compound	symmetry	case	method	remark	defect formation energy E^f for a mid-gap Fermi level [eV]
BaSrSiSe₄	P4̄m2	Seᵢ, under the most favorable growth conditions for the defect	ML-r2SCAN with HSE06 band edges	further charges may be stable	1.04
C₆H₄ClIO₂S	C222	Va_I, under the most favorable growth conditions for the defect	ML-r2SCAN with HSE06 band edges	further charges may be stable	1.66